Estimates, from a fitted model

# ML-estimated band gap energy [electron-volts]; ML-estimated shear modulus [GPa]; ML-estimated thermal expansion coefficient [10⁻⁶/K]
Tm0.77Yb0.23PO4: 4.80, 68, 5.5
BaAl2Ge0.03Si0.97Se6: 3.08, 19, 12
Tl2CdSn3Se8: 1.43, 13, 14
Ba3AlO4F: 5.33, 42, 14
Rb1.7K0.3Ga2SeS3: 3.07, 13, 22
LiCrO4: 2.05, 18, 24
Bi2Tl4O5: 2.00, 12, 18
RbScSe2: 2.40, 26, 17
KH5O3: 6.51, 13, 29
Ag2CdGe2S6: 2.35, 17, 9
Ag2SnTe3: 0.23, 11, 10
GdP2InO8: 5.42, 49, 7.7
RbLu7S11: 2.21, 29, 9
Zn2NCl0.09Br0.91: 3.19, 31, 13
NaBa2As3O10: 4.79, 29, 14
Sr0.85Ba0.15SnO3: 4.14, 90, 9
Ta2AlTlO8: 3.82, 80, 4.4
BaSr3Sb1.8As0.2O: 1.20, 26, 17
La0.48Al0.1Ga1.36Fe0.06O3: 3.73, 54, 7.8
BaLa1.8Eu0.2WO7 [P21/c]: 3.58, 49, 9
NbP0.04Sb0.96O4: 3.12, 40, 7.3
Al2SiPbSe6: 2.29, 17, 12
La0.46Rb2Sb0.54AgBr6: 2.39, 8, 27
H9RuN7Cl2: 2.61, 8, 28
NaIn(ClO3)4: 6.14, 11, 38
K3Bi2Cl9: 3.07, 7.8, 32
Be0.25Zn0.75Se: 3.20, 33, 8
AgHg2InS4: 1.10, 15, 4.4
Al0.2Ga1.8S3: 3.20, 25, 9
SrZnSF: 3.03, 35, 17
Ba3V2Se8: 1.01, 14, 17
Mn3Hg2Cl10: 4.02, 9, 22